Estimated by a model fitted to DFT

polar orthorhombic hafnium dioxide, migration of the Cr interstitial, +1 charge state / estimated HSE06 / migration barrier: 2.64 eV
zinc-blende gallium(III) phosphide, migration of the W interstitial, neutral / surrogate HSE06 / migration barrier: 1.27 eV
α-quartz silicon dioxide, Li–Ca defect pair (LiSi–CaSi) / ML-predicted HSE06 (remark: shallow levels aren't counted) / trap level E$_{t}$ − E$_{v}$ (-2/-3): 4.82 eV
wurtzite gallium(III) nitride in P6$_{3}$mc, vacancy–S defect pair (VN–SN) / ML-HSE06 (remark: shallow levels aren't counted) / trap level E$_{t}$ − E$_{v}$ (+2/+1): 2.43 eV
CuAu-type As$_{2}$GaIn, vacancy–Mo defect pair (VAs–MoIn), ordered alloy structure / ML-predicted HSE06 / binding energy of the complex (neutral defects, positive means attraction): 0.4 eV
monoclinic gallia, Zn–Te defect pair (ZnGa–TeO) / ML-predicted HSE06 / binding energy of the complex (Te$_{O}^{••••}$ + Zn$_{Ga}^{•}$ -> (Te$_{O}$–Zn$_{Ga}$)$^{•••••}$, positive means attraction): 2.79 eV
cubic Y2O3 in Ia-3, interstitial Mn next to interstitial Ni / ML-estimated HSE06 / binding energy of the complex (Mn$_{i}^{•}$ + Ni$_{i}^{×}$ -> (Mn$_{i}$–Ni$_{i}$)$^{•}$, positive means attraction): 0.47 eV
HfZrO$_{4}$ (HZO) in Pc, O–Sc defect pair (O$_{i}$–Sc$_{Zr}$), ordered alloy structure / ML-estimated HSE06 (remark: shallow levels aren't counted) / trap level E$_{t}$ − E$_{v}$ (-1/-3): 2.46 eV
rock-salt magnesia, migration of the Se interstitial, +2 charge state / ML-predicted HSE06 / migration barrier: 1.33 eV
2H-molybdenum(IV) sulfide in P6$_{3}$/mmc, Ga–F defect pair (GaMo–FS) / estimated HSE06 / binding energy of the complex (F$_{S}^{×}$ + Ga$_{Mo}$′ -> (F$_{S}$–Ga$_{Mo}$)′, positive means attraction): 1.53 eV
wurtzite BeO in P63mc, Li on Be's site next to N on O's site / ML-HSE06 / binding energy of the complex (Li$_{Be}^{×}$ + N$_{O}^{••}$ -> (Li$_{Be}$–N$_{O}$)$^{••}$, positive means attraction): 2.8 eV
alpha-aluminium oxide, Ge–Cl defect pair (GeAl–ClO) / estimated HSE06 (remark: shallow levels aren't counted) / trap level E$_{t}$ − E$_{v}$ (0/-1): 7.09 eV
cubic diamond (carbon), Li–H defect pair (Li$_{i}$–H$_{i}$) / ML-estimated HSE06 / binding energy of the complex (H$_{i}^{×}$ + Li$_{i}^{•}$ -> (H$_{i}$–Li$_{i}$)$^{•}$, positive means attraction): 1.02 eV
ZB indium(III) phosphide, Re–N defect pair (ReIn–NP) / estimated HSE06 / binding energy of the complex (N$_{P}^{×}$ + Re$_{In}^{×}$ -> (N$_{P}$–Re$_{In}$)$^{×}$, positive means attraction): 0.22 eV
diamond cubic silicon, vanadium in an interstitial position complexed with a Te substitutional / ML-estimated HSE06 / binding energy of the complex (Te$_{Si}^{•}$ + vanadium$_{i}^{•}$ -> (Te$_{Si}$–vanadium$_{i}$)$^{••}$, positive means attraction): 0.34 eV
anatase (titania), H–Sr defect pair (H$_{i}$–Sr$_{Ti}$) / estimated HSE06 (remark: shallow levels aren't counted) / trap level E$_{t}$ − E$_{v}$ (+2/+1): 0.78 eV
4H-silicon carbide, vanadium in an interstitial position complexed with P replacing Si / ML-predicted HSE06 / binding energy of the complex (P$_{Si}^{•}$ + vanadium$_{i}^{•}$ -> (P$_{Si}$–vanadium$_{i}$)$^{••}$, positive means attraction): -0.18 eV
α-quartz germanium oxide, Cl–Fe defect pair (Cl$_{i}$–Fe$_{Ge}$) / ML-estimated HSE06 (remark: shallow levels aren't counted) / trap depth E$_{c}$ − E$_{t}$ (+2/+1): 5.37 eV
hexagonal boron nitride, vacancy-assisted diffusion of substitutional Se on N sites, -2 charge state / surrogate r²SCAN / migration barrier: 5.66 eV
monoclinic zirconium oxide, migration of the B interstitial, -1 charge state / surrogate r²SCAN / migration barrier: 1.75 eV
zircon-type ZrSiO$_{4}$, Cd–Ag defect pair (CdZr–AgZr) / ML-HSE06 / binding energy of the complex (Ag$_{Zr}$′ + Cd$_{Zr}^{×}$ -> (Ag$_{Zr}$–Cd$_{Zr}$)′, positive means attraction): 0.56 eV
InGaZnO$_{4}$ (IGZO) in P2/m, Hf–Al defect pair (HfZn–AlZn), ordered alloy structure / ML-predicted HSE06 / binding energy of the complex (Al$_{Zn}^{•}$ + Hf$_{Zn}^{••}$ -> (Al$_{Zn}$–Hf$_{Zn}$)$^{•••}$, positive means attraction): -0.51 eV
GaAs in F-43m, Br migration by the interstitial mechanism, zinc-blende, charge +3 / ML-estimated r²SCAN / migration barrier: 1.54 eV
rutile stannic oxide, C–N defect pair (C$_{i}$–N$_{O}$) / surrogate HSE06 / binding energy of the complex (N$_{O}$′ + C$_{i}^{••}$ -> (N$_{O}$–C$_{i}$)$^{•}$, positive means attraction): 2.62 eV
β-silicon nitride in P6$_{3}$/m, Sn–Ca defect pair (SnSi–CaSi) / ML-HSE06 (remark: shallow levels aren't counted) / trap level E$_{t}$ − E$_{v}$ (-1/-2): 1.96 eV
cubic Sc2O3 in Ia-3, Cd on Sc's site next to Si on O's site / ML-predicted HSE06 (remark: shallow levels aren't counted) / trap level E$_{t}$ − E$_{v}$ (+5/+3): 2.26 eV
zinc-blende cadmium telluride, migration of the Ta interstitial, +4 charge state / ML-estimated r²SCAN / migration barrier: 1.54 eV
2H-WSe2 in P63/mmc, C on Se's site next to interstitial Cl / surrogate HSE06 / binding energy of the complex (C$_{Se}$′ + Cl$_{i}^{•}$ -> (C$_{Se}$–Cl$_{i}$)$^{×}$, positive means attraction): 1.47 eV
Si2N2O in Cmc21, C migration by the vacancy mechanism, orthorhombic, on N's site, paired with a vacancy of N, charge 0 / estimated HSE06 / migration barrier: 4.76 eV
gallium antimonide-I, Co–Re defect pair (Co$_{i}$–Re$_{Ga}$) / ML-HSE06 / binding energy of the complex (Re$_{Ga}$′ + Co$_{i}^{•}$ -> (Re$_{Ga}$–Co$_{i}$)$^{×}$, positive means attraction): 0.56 eV
C54 titanium disilicide, vacancy-assisted diffusion of substitutional Se on Ti sites / ML-predicted r²SCAN / migration barrier: 4.3 eV
fluorite-type calcium fluoride, vacancy-assisted diffusion of substitutional Sc on Ca sites, -1 charge state / estimated r²SCAN / migration barrier: 2.43 eV